Rough figures, taken from calculations and perturbed at random

4H-SiC, S_C-F_i pair / approximate HSE06 / distance of the +1/0 level below the conduction band 0.17 eV